Learned estimates of DFT results for materials that may not exist

Crystal & Method & Remark & Electron barrier [eV] \\
\hline
Bi(0001) deposited on CuNbO$_{3}$(021) & ML-r²SCAN+rVV10 with HSE06 band edges & this method failed a lab check & 0.29 \\